{"compound": "1L GeS/Zr(10-10)", "method": "ML-r2SCAN+rVV10", "work of adhesion W_adh for rigid separation [J m-2]": 5.66}